Surrogate-model predictions

Compound, Method, Remark, Result
AlB2-type YSi2 (11-20) grown on hexagonal Sc5Ge3 (0001), ML-estimated r2SCAN+rVV10, -, work of separation per unit area 2.33 J/m2
hexagonal Co (10-10) grown on rock-salt ThP (100), ML-estimated r2SCAN+rVV10, -, work of separation per unit area 3.16 J/m2
monoclinic TiO (201) grown on cubic CsF (100), ML-estimated r2SCAN+rVV10, this method failed a lab check: work of separation, work of separation per unit area 1.21 J/m2
fcc Rh (110) grown on orthorhombic YSi (010), ML-estimated r2SCAN+rVV10, -, work of separation per unit area 4.49 J/m2
Pa-3 MgTe2(100) on P21/m Zn3Mo2O9(10-2), ML-estimated r2SCAN+rVV10, -, work of separation per unit area 0.58 J/m2
L12 ScRh3 (100) grown on rutile IrO2 (110), ML-estimated r2SCAN+rVV10, -, work of separation per unit area 3.89 J/m2
orthorhombic HfSi2 (010) grown on FeB-type ZrGe (110), ML-estimated r2SCAN+rVV10, -, work of separation per unit area 2.59 J/m2
fcc Au (100) grown on cubic FeNi3 (110), ML-estimated r2SCAN+rVV10, -, work of separation per unit area 3.39 J/m2
Pnma SnSe(100) on Fm-3m PbS(110), ML-estimated r2SCAN+rVV10, -, work of separation per unit area 0.45 J/m2
oP10-CrB4 (101) grown on orthorhombic Ag2O3 (010), ML-estimated r2SCAN+rVV10, this method failed a lab check: work of separation, work of separation per unit area 6.21 J/m2
cubic FeCo (110) grown on orthorhombic Ag2BaSnS4 (001), ML-estimated r2SCAN+rVV10, this method failed a lab check: work of separation, work of separation per unit area 1.83 J/m2
CuZn (110) coating on Y-terminated aluminium diboride-structured YB2 (0001), ML-estimated r2SCAN+rVV10, "this method has passed no lab check, and failed one on pairs that react", interface separation energy 2.61 J/m2
P4/mmm TaRu(110) on Fm-3m KBr(100), ML-estimated r2SCAN+rVV10, this method failed a lab check: work of separation, work of separation per unit area 0.48 J/m2
Pnma TlAgTe(100) on Pnma PbBr2(001), ML-estimated r2SCAN+rVV10, -, work of separation per unit area 0.43 J/m2
C15 PrMg2 (111) grown on cubic ThN (111), ML-estimated r2SCAN+rVV10, -, work of separation per unit area 2.45 J/m2
rhombohedral NaLuS2 (0001) grown on cubic Na2S (111), ML-estimated r2SCAN+rVV10, -, work of separation per unit area 0.66 J/m2
orthorhombic NiSi (111) grown on rhombohedral Ti5Al2C3 (0001), ML-estimated r2SCAN+rVV10, -, work of separation per unit area 4.42 J/m2
orthorhombic BiF3 (100) grown on rhombohedral BaGeF6 (11-20), ML-estimated r2SCAN+rVV10, -, work of separation per unit area 0.5 J/m2
K (110) coating on rutile-structured ZnF2 (100), ML-estimated r2SCAN+rVV10, "this method has passed no lab check, and failed one on pairs that react", interface separation energy 0.8 J/m2
cubic TmAu (100) grown on rhombohedral Pt3Te4 (0001), ML-estimated r2SCAN+rVV10, -, work of separation per unit area 2.28 J/m2
P63/mmc Pt2Si3(0001) on P63/mmc Pt2B(0001), ML-estimated r2SCAN+rVV10, -, work of separation per unit area 3.38 J/m2
tetragonal NdOBr (001) grown on rhombohedral AgScO2 (01-12), ML-estimated r2SCAN+rVV10, -, work of separation per unit area 0.36 J/m2
Fm-3m VN(100) on Pnma AlO2H(100), ML-estimated r2SCAN+rVV10, this method failed a lab check: work of separation, work of separation per unit area 0.67 J/m2
cubic V3Sb (100) grown on hexagonal TiB2 (10-12), ML-estimated r2SCAN+rVV10, -, work of separation per unit area 3.98 J/m2